Estimates for ideal, clean interfaces

crystal	method	remark	result
WC-type ZrTe(112̄0) on a cubic KBr(100) substrate	ML-estimated r²SCAN+rVV10	this method failed a lab check: work of separation	separation work 0.33 J m-2
I41/amd YSi2(101) on Fm-3m TaN(100)	ML-estimated r²SCAN+rVV10	-	separation work 1.75 J m-2
tetragonal TlInSe₂(100) on a SnSe(100) [Pnma] substrate	ML-estimated r²SCAN+rVV10	-	separation work 0.26 J m-2
γ-Ni(100) on a cubic FeSi(100) substrate	ML-estimated r²SCAN+rVV10	this method failed a lab check: work of separation	separation work 4.26 J m-2
R-3m B13C2(0001) on P63/mmc InGaO3(0001)	ML-estimated r²SCAN+rVV10	this method failed a lab check: work of separation	separation work 3.18 J m-2
tetragonal Pt₂Si(101) on an orthorhombic Cs₂P₃(001) substrate	ML-estimated r²SCAN+rVV10	this method failed a lab check: work of separation	separation work 0.52 J m-2
inverse perovskite Ti₃AlN(100) on a cubic TmAu(111) substrate	ML-estimated r²SCAN+rVV10	-	separation work 2.67 J m-2
face-centered cubic Au(111) on a rhombohedral YI₃(0001) substrate	ML-estimated r²SCAN+rVV10	this method failed a lab check: work of separation	separation work 0.38 J m-2
hexagonal MgB₂(101̄1) on a rhombohedral NaScO₂(0001) substrate	ML-estimated r²SCAN+rVV10	this method failed a lab check: work of separation	separation work 0.45 J m-2
B2 LiTl(100) on a tetragonal Ta₅Si₃(110) substrate	ML-estimated r²SCAN+rVV10	-	separation work 2.57 J m-2
Sn(100) on LaAlO3(10−14) (rhombohedral perovskite structure)	ML-estimated r²SCAN+rVV10	this method failed a lab check: a work of adhesion's change between two substrates	ideal work of separation (W_sep) 0.74 J m-2
PdCoO₂(011̄2)/La(001) interface	ML-estimated r²SCAN+rVV10	this method has passed no lab check, and failed one on pairs that react	ideal work of separation (W_sep) 3.14 J m-2
monoclinic MgMoO₄(110) on a hexagonal LaSeF(101̄2) substrate	ML-estimated r²SCAN+rVV10	-	separation work 0.77 J m-2
orthorhombic ScGe(111) on a tetragonal CuGaSe₂(103) substrate	ML-estimated r²SCAN+rVV10	this method failed a lab check: work of separation	separation work 1.37 J m-2
TaSi₂(0001)/Pd(111) interface	ML-estimated r²SCAN+rVV10	this method has passed no lab check, and failed one on pairs that react	ideal work of separation (W_sep) 4.5 J m-2
cubic LaS(100) on a rhombohedral Bi(011̄2) substrate	ML-estimated r²SCAN+rVV10	-	separation work 1.18 J m-2